# Estimates from a network trained on simulations for materials that may not exist (not first-principles results)

Ni₂O(SeO₄) (C2/m) by ML-HSE → estimated Eg (with SOC) 3.28 eV